Surrogate-model predictions

formula, functional, remark, result
cubic LaCd(110) deposited on cubic LaNi2(100), estimated r²SCAN+rVV10, -, work of separation per unit area 2.2 J/m2
cubic La(100) deposited on orthorhombic Ca2Si(001), estimated r²SCAN+rVV10, this method failed a lab check: work of separation, work of separation per unit area 1.26 J/m2
tetragonal LaOCl(001) deposited on cubic CsPbBr3(110), estimated r²SCAN+rVV10, -, work of separation per unit area 0.27 J/m2
cubic V3Ge(111) deposited on cubic Mo3Ga(111), estimated r²SCAN+rVV10, -, work of separation per unit area 5.57 J/m2
hexagonal Sr(10-11) deposited on tetragonal GeO2(110), estimated r²SCAN+rVV10, this method failed a lab check: work of separation, work of separation per unit area 2.22 J/m2
1T-PdTe2(0001) deposited on hexagonal TaSi2(0001), estimated r²SCAN+rVV10, -, work of separation per unit area 1.5 J/m2
fcc Co(110) deposited on hexagonal WS2(0001), estimated r²SCAN+rVV10, this method failed a lab check: work of separation, work of separation per unit area 1.13 J/m2
hexagonal Sm(0001) deposited on cubic Nb3Sn(111), estimated r²SCAN+rVV10, -, work of separation per unit area 2.86 J/m2
orthorhombic Y3Ge5(001) deposited on cubic La(110), estimated r²SCAN+rVV10, -, work of separation per unit area 2.45 J/m2
I4/mmm NbGa3(001) on Pm-3m LuMg(111), estimated r²SCAN+rVV10, -, work of separation per unit area 2.51 J/m2
Pm-3m SrTiO3(110) on R3c BiFeO3(11-20), estimated r²SCAN+rVV10, -, work of separation per unit area 2.97 J/m2
monoclinic NbSb2(10-1) deposited on monoclinic Pt3Si(110), estimated r²SCAN+rVV10, -, work of separation per unit area 1.91 J/m2
antiperovskite Ti3AlN(100) deposited on tetragonal CaHCl(001), estimated r²SCAN+rVV10, this method failed a lab check: work of separation, work of separation per unit area 0.36 J/m2
L10 MnPt(110) deposited on rhombohedral RbYS2(10-14), estimated r²SCAN+rVV10, this method failed a lab check: work of separation, work of separation per unit area 1.17 J/m2
hexagonal Be(0001) deposited on orthorhombic ZrPtGe(101), estimated r²SCAN+rVV10, -, work of separation per unit area 3.19 J/m2
cubic ZrRh3(100) deposited on rhombohedral Cs2O(10-14), estimated r²SCAN+rVV10, this method failed a lab check: work of separation, work of separation per unit area 1.07 J/m2
P6/mmm ScB2(11-20) on P6/mmm NdGa2(0001), estimated r²SCAN+rVV10, -, work of separation per unit area 2.83 J/m2
B2 HoRh(110) deposited on Heusler Co2MnGe(110), estimated r²SCAN+rVV10, -, work of separation per unit area 3.31 J/m2
Tl(0001) coating on valentinite-type Sb2O3(100), estimated r²SCAN+rVV10, this method failed a lab check: a work of adhesion's change between two substrates, interface separation energy 0.22 J/m2
Pbam Ru5Si3(100) on Cmcm SrSn(001), estimated r²SCAN+rVV10, -, work of separation per unit area 2.27 J/m2
wurtz-stannite Cu2CdSiSe4(110) deposited on trigonal CaCd2P2(10-11), estimated r²SCAN+rVV10, -, work of separation per unit area 0.56 J/m2
cubic TmAu(100) deposited on SiC(110) [F-43m], estimated r²SCAN+rVV10, this method failed a lab check: work of separation, work of separation per unit area 3.47 J/m2
chalcopyrite AgAlTe2(110) deposited on rhombohedral Sr2NI(10-14), estimated r²SCAN+rVV10, -, work of separation per unit area 0.7 J/m2
rhombohedral CuGaO2(01-12) deposited on orthorhombic PtGeSe(100), estimated r²SCAN+rVV10, -, work of separation per unit area 1.09 J/m2
hexagonal Be(10-11) deposited on tetragonal La2O2Te(103), estimated r²SCAN+rVV10, this method failed a lab check: work of separation, work of separation per unit area 1.16 J/m2
fcc Cu(111) deposited on hexagonal Ti5Si3(10-10), estimated r²SCAN+rVV10, -, work of separation per unit area 3.51 J/m2
Fm-3m Co2MnGe(110) on Pnma YScO3(001), estimated r²SCAN+rVV10, this method failed a lab check: work of separation, work of separation per unit area 2.13 J/m2
monoclinic Pd7Se2(10-1) deposited on tetragonal WO3(001), estimated r²SCAN+rVV10, this method failed a lab check: work of separation, work of separation per unit area 0.73 J/m2
α-MoGe2(001) deposited on rutile IrO2(100), estimated r²SCAN+rVV10, -, work of separation per unit area 3.24 J/m2
I4/mmm In(101) on R3m BaTiO3(11-20), estimated r²SCAN+rVV10, this method failed a lab check: work of separation, work of separation per unit area 0.68 J/m2
hexagonal Ti(10-11) deposited on D022 NbGa3(101), estimated r²SCAN+rVV10, -, work of separation per unit area 3.84 J/m2
Fd-3m LaRu2(100) on Pnnm FeP2(101), estimated r²SCAN+rVV10, this method failed a lab check: work of separation, work of separation per unit area 3.82 J/m2